Estimates from a network trained on simulations for possibly hypothetical materials (not simulated directly).

crystal; functional; remark; effective work function [eV]
Ru3Pd on a HfSiO4 substrate; ML-r2SCAN meta-GGA; "a learned potential made the glass; this method failed a lab check"; 4.71
In3Os on a HfO2 substrate; ML-r2SCAN meta-GGA; "a learned potential made the glass; this method failed a lab check"; 3.93
Ru3Pb on a SiO2 substrate; ML-r2SCAN meta-GGA; "a learned potential made the glass; this method failed a lab check"; 4.16
crystalline W3TiC4 on amorphous SiO2; ML-r2SCAN meta-GGA; "a learned potential made the glass; this method failed a lab check"; 4.25
AgY on a HfO2 substrate; ML-r2SCAN meta-GGA; "a learned potential made the glass; this method failed a lab check"; 3.32
Ni3Tc on an Al2O3 substrate, with 2 O/nm² at the interface; ML-r2SCAN meta-GGA; "a learned potential made the glass; this method failed a lab check"; 4.84
AlGa on a SiO2 substrate; ML-r2SCAN meta-GGA; "a learned potential made the glass; this method failed a lab check"; 4.06
Be3Mo on a ZrO2 substrate; ML-r2SCAN meta-GGA; "a learned potential made the glass; this method failed a lab check"; 3.83
CdTc on a ZrO2 substrate; ML-r2SCAN meta-GGA; "a learned potential made the glass; this method failed a lab check"; 3.88
largely disordered BaRu on a ZrO2 substrate, with 7 O/nm² at the interface; ML-r2SCAN meta-GGA; "a learned potential made the glass; this method failed a lab check"; 3.45
largely disordered PtY on a HfO2 substrate, with 4.5 O/nm² at the interface; ML-r2SCAN meta-GGA; "a learned potential made the glass; this method failed a lab check"; 3.66
largely disordered HfPt on a HfO2 substrate; ML-r2SCAN meta-GGA; "a learned potential made the glass; this method failed a lab check"; 3.62